A machine-learned model estimated all of the following values to approximate the stated functional; they are not calculations or measurements. Some random noise has been added.

The binding energy (neutral defects, energy released on pairing) for Na on Ti's site next to Zn on Ti's site in rutile TiO2 (P42/mnm), according to surrogate HSE, is -1.5 eV.
Within surrogate HSE, the pairing energy (positive if bound) for neutral defects for a hydrogen interstitial defect neighboring a silver interstitial defect in fluorite CaF<sub>2</sub> comes to 0.2 eV.
Next is the selenium-sulfur pair (Se<sub>O</sub>–S<sub>i</sub>) in rutile SnO<sub>2</sub> (No. 136), where surrogate HSE puts the binding energy for neutral pair from neutral constituents (> 0 is attractive) at 0.4 eV.
Method: surrogate HSE; property: binding energy (positive if they attract) (between neutral defects); structure: Co on Mo's site next to La on Mo's site in 2H-MoS2 (P63/mmc); value: 0.65 eV.
With exchange and correlation described by surrogate HSE, the association energy (isolated defects minus complex) for neutral defects for Pd on Al's site next to interstitial Fe in wurtzite AlN (P63mc) is about 2.7 eV.
Using surrogate HSE, we find that the binding energy (drop in energy from two distant neutral defects to one neutral pair) for an adsorbed niobium atom and the tellurium-on-S substitution on neighbouring sites in 1L MoS₂ is -0.7 eV.
The surrogate HSE value of the binding energy E_b (neutral pair from neutral constituents, energy cost of separating the pair) for an Ag–Zn defect pair (Agᵢ–Znᵢ) in quartz-type germanium(IV) oxide is 0.66 eV.
The surrogate HSE value of the pairing energy (positive means attraction) for neutral defects for the (Pt_i–Bi_Ge) defect complex in rutile germanium(IV) oxide (P4_2/mnm, no. 136) is 0.6 eV.
The predicted association energy (neutral defects, energy released on pairing) for the Be_B-As_N complex in BN (F-43m, No. 216), using surrogate HSE, is 1.3 eV.
